Machine-learning estimates, not calculations

Compound & Space group & System & Theory & Result \\
\hline
alpha-Al2O3 & R-3c & complex of Al-site Be and a Ni interstitial & ML-estimated HSE06 hybrid DFT & pairing energy for (Be_Al–Ni_i) (q = +1) from Be_Al (q = -1) + Ni_i (q = +2) (energy released on pairing) 1.85 eV \\
β-Ga2O3 & C2/m & complex of Ga-site Fe and Ga-site Fe & estimated HSE06 hybrid DFT & pairing energy for EF at the CBM (energy released on pairing) -0.33 eV \\
bixbyite In2O3 & Ia-3 & Mn on In's site next to Sn on In's site & estimated HSE06 hybrid DFT & pairing energy for (Mn_In–Sn_In) (q = +2) from Mn_In (q = +1) + Sn_In (q = +1) (energy released on pairing) -0.31 eV \\
2H-WSe2 & - & complex of W-site Al and W-site Be & ML-predicted HSE06 hybrid DFT & pairing energy for (Al_W–Be_W) (q = 0) from Al_W (q = 0) + Be_W (q = 0) (energy released on pairing) 0.92 eV \\
diamond-cubic Ge & Fd-3m & Te on Ge's site next to interstitial Li & ML-HSE06 hybrid DFT & pairing energy for EF at the VBM (energy released on pairing) -0.56 eV \\
alpha-SnO & P4/nmm & As on O's site next to As on O's site & estimated HSE06 hybrid DFT & pairing energy for (As_O–As_O) (q = 0) from As_O (q = -1) + As_O (q = -1) + 2 h⁺ (energy released on pairing) 0.78 eV \\
B1 MgO & - & complex of Mg-site Cd and a Na interstitial & ML-predicted HSE06 hybrid DFT & pairing energy for neutral defects (energy released on pairing) 0.77 eV \\
molybdenite (MoS2) & P63/mmc & complex of S-site F and Mo-site Fe & ML-HSE06 hybrid DFT & pairing energy for EF at the CBM (energy released on pairing) 0.08 eV \\